ML-r2SCAN+rVV10 gives Sc₅In₄S (No. 139) a total magnetic moment per atom of 0.001 Bohr magnetons per atom.

ML-r2SCAN gives La₄ScZn₃ (No. 123) a K of 43 GPa.

ML-r2SCAN gives Mo₂FePt₃ (No. 194) a hyperbolic window width of 0.000 eV.

ML-r2SCAN and PBEsol+U gives Ag16Cu8SbP7S32 (I-4) a highest electromechanical coupling constant K² (thickness mode) of 1.33 %.